Estimates for ideal, clean interfaces

cubic LaB₆ (111)/antifluorite Li₂O (111) stack
functional: ML-r2SCAN+rVV10
remark: this method failed a lab check: work of separation
work of separation: 0.54 J/m^2

cubic ScPd₃ (110)/tetragonal ZrAl₃ (101) stack
functional: ML-r2SCAN+rVV10
work of separation: 4.06 J/m^2

P-62m Pd2Ge(10-10) on P-3m1 Nd2O3(0001)
functional: ML-r2SCAN+rVV10
remark: this method failed a lab check: work of separation
work of separation: 1.2 J/m^2

I4/mmm ZrH2(101) on Pm-3m NdCd(110)
functional: ML-r2SCAN+rVV10
work of separation: 1.85 J/m^2

I41/amd NbBO4(100) on P-3m1 HfS2(0001)
functional: ML-r2SCAN+rVV10
work of separation: 0.27 J/m^2

Pm-3m SrTl(111) on Fd-3m Ge(100)
functional: ML-r2SCAN+rVV10
remark: this method failed a lab check: work of separation
work of separation: 1.75 J/m^2

rhombohedral ZnSnF₆ (112̄0)/cubic Rb₂Se (111) stack
functional: ML-r2SCAN+rVV10
work of separation: 0.58 J/m^2

hexagonal Cd (101̄0)/orthorhombic CaTi₂O₄ (001) stack
functional: ML-r2SCAN+rVV10
work of separation: 1.18 J/m^2

cubic Nb₃Ge (111)/cubic MgS (100) stack
functional: ML-r2SCAN+rVV10
remark: this method failed a lab check: work of separation
work of separation: 1.45 J/m^2

P-6m2 GaSe(0001) on F-43m GaN(111)A
functional: ML-r2SCAN+rVV10
work of separation: 0.56 J/m^2

monoclinic Ni₃Sn₄ (001)/cubic FeRh (110) stack
functional: ML-r2SCAN+rVV10
work of separation: 3.02 J/m^2

Fm-3m Rh(110) on I4/mmm KAgO(101)
functional: ML-r2SCAN+rVV10
remark: this method failed a lab check: work of separation
work of separation: 1.37 J/m^2

tetragonal Hf₃Ge (110)/cubic CeO₂ (110) stack
functional: ML-r2SCAN+rVV10
remark: this method failed a lab check: work of separation
work of separation: 3.46 J/m^2

hexagonal Ni₃N (0001)/hexagonal Sc₂O₂S (0001) stack
functional: ML-r2SCAN+rVV10
remark: this method failed a lab check: work of separation
work of separation: 1.43 J/m^2

cubic ZrRh₃ (110)/P-AuBr (001) stack
functional: ML-r2SCAN+rVV10
remark: this method failed a lab check: work of separation
work of separation: 1.32 J/m^2

P4/nmm Bi2OS2(001) on I41/a SrZnF4(101)
functional: ML-r2SCAN+rVV10
work of separation: 0.47 J/m^2

hexagonal ZnO (101̄0)/orthorhombic Na₂PtO₂ (011) stack
functional: ML-r2SCAN+rVV10
work of separation: 1.67 J/m^2

cubic Ir (111)/hexagonal PdTe (101̄0) stack
functional: ML-r2SCAN+rVV10
work of separation: 2.33 J/m^2

tetragonal ZrS (001)/hexagonal WN (101̄0) stack
functional: ML-r2SCAN+rVV10
work of separation: 1.68 J/m^2

cubic Fe₄N (110)/γ-AgI (110) stack
functional: ML-r2SCAN+rVV10
remark: this method failed a lab check: work of separation
work of separation: 1.38 J/m^2

D022 NbGa₃ (101)/hexagonal Ru₇B₃ (101̄0) stack
functional: ML-r2SCAN+rVV10
work of separation: 4.06 J/m^2

cubic RbCaF₃ (110)/orthorhombic Rb₂PtS₂ (011) stack
functional: ML-r2SCAN+rVV10
work of separation: 0.54 J/m^2

monoclinic Ga₂O₃ (100)/rhombohedral LaCuO₂ (011̄2) stack
functional: ML-r2SCAN+rVV10
work of separation: 0.89 J/m^2

orthorhombic Sn₂S₃ (101)/cubic GaP (110) stack
functional: ML-r2SCAN+rVV10
work of separation: 0.36 J/m^2

Nb (110) bonded to ThO₂ (110)
functional: ML-r2SCAN+rVV10
remark: this method failed a lab check: a work of adhesion's change between two substrates
work of separation: 1.39 J/m^2

Pnnm PtO2(010) on P42/mnm MgF2(110)
functional: ML-r2SCAN+rVV10
work of separation: 0.38 J/m^2

Fd-3m ScNi2(110) on Pm-3m Ti3AlN(100)
functional: ML-r2SCAN+rVV10
work of separation: 3.8 J/m^2

tetragonal FePt (001)/monoclinic Pt₆Si₅ (001) stack
functional: ML-r2SCAN+rVV10
work of separation: 4.57 J/m^2

hexagonal CaAgAs (101̄0)/tetragonal Bi₂O₂Se (101) stack
functional: ML-r2SCAN+rVV10
work of separation: 1 J/m^2

Al (111) bonded to YSi (010)
functional: ML-r2SCAN+rVV10
remark: this method has passed no lab check, and failed one on pairs that react
work of separation: 1.8 J/m^2

monoclinic ScAl₃N₄ (010) [wurtzite (11-20)]/tetragonal BaCu₂O₂ (100) stack
functional: ML-r2SCAN+rVV10
work of separation: 2.15 J/m^2

monoclinic Y₂Si₂O₇ (110)/rhombohedral SrNiF₆ (112̄0) stack
functional: ML-r2SCAN+rVV10
work of separation: 1.18 J/m^2